crystal; space group; method; remark; result
largely disordered Au3Ca on amorphous Al2O3; -; ML-r²SCAN; a learned potential made the glass; unrelaxed work of separation 1.83 J/m²
Sc3NiZn intermetallic; Cmcm, orthorhombic; ML-r²SCAN; -; formation energy -0.32 eV/atom